Machine-learning estimates, not calculations

Crystal & Functional & Ideal work of separation [J/m^2] \\
\hline
I4/mmm MoSi2(110) on Cmcm ZrTe5(010) & surrogate r2SCAN+rVV10 & 0.9 \\
TaMoN(001) [P4/nmm] deposited on Fe$_3$O$_4$(100) [Fd$\bar{3}$m] & surrogate r2SCAN+rVV10 & 2.4 \\